Estimates for ideal, clean interfaces

Task: estimate the surrogate r2SCAN+rVV10 result for TaN(11-20) (P-6m2)/Ga(100).
Answer: interfacial work of separation 2.71 J/m^2

Task: estimate the surrogate r2SCAN+rVV10 result for Na(110)/ThRh₃(100).
Answer: interfacial work of separation 1.7 J/m^2

Task: estimate the surrogate r2SCAN+rVV10 result for CuSbS₂(001)/As₂Te₃(001).
Answer: interfacial work of separation 0.35 J/m^2

Q: What does surrogate r2SCAN+rVV10 give for Hf₂N₂S(01-11)/Sr₃SiO(010)?
A: The interfacial work of separation is 1.11 J/m^2.

Task: estimate the surrogate r2SCAN+rVV10 result for Nb₆C₅(11-1)/SnSe(100) (Pnma) (remark: this method failed a lab check: work of separation).
Answer: interfacial work of separation 1.77 J/m^2

Task: estimate the surrogate r2SCAN+rVV10 result for Zr₃Te(110)/cubic ZnS(100) (remark: this method failed a lab check: work of separation).
Answer: interfacial work of separation 3.21 J/m^2

Task: estimate the surrogate r2SCAN+rVV10 result for TbZn(100)/ThS₂(001) (remark: this method failed a lab check: work of separation).
Answer: interfacial work of separation 2.28 J/m^2

Q: What does surrogate r2SCAN+rVV10 give for Y-terminated YB₂(0001) with a Pd(001) overlayer (remark: this method has passed no lab check, and failed one on pairs that react)?
A: The interfacial work of separation is 4.55 J/m^2.

Q: What does surrogate r2SCAN+rVV10 give for HfTe₃(001)/Nb(110)?
A: The interfacial work of separation is 1.86 J/m^2.

Task: estimate the surrogate r2SCAN+rVV10 result for CsCl(100)/SrO(100).
Answer: interfacial work of separation 0.3 J/m^2

Q: What does surrogate r2SCAN+rVV10 give for YTaO₄(001)/NaN₃(01-12)?
A: The interfacial work of separation is 0.8 J/m^2.

Task: estimate the surrogate r2SCAN+rVV10 result for P6/mmm NbAu2(10-11) on Fm-3m HfC(100).
Answer: interfacial work of separation 2.34 J/m^2

Task: estimate the surrogate r2SCAN+rVV10 result for ZnRh₂O₄(111)/AlP(110).
Answer: interfacial work of separation 2.07 J/m^2

Task: estimate the surrogate r2SCAN+rVV10 result for Fd-3m PrPt2(110) on Pm-3m Sc3InN(110).
Answer: interfacial work of separation 3.03 J/m^2

Q: What does surrogate r2SCAN+rVV10 give for Cu(111)/NbBO₄(110) (remark: this method failed a lab check: work of separation)?
A: The interfacial work of separation is 0.95 J/m^2.

Task: estimate the surrogate r2SCAN+rVV10 result for YZn(110)/MoP₂(010).
Answer: interfacial work of separation 2.43 J/m^2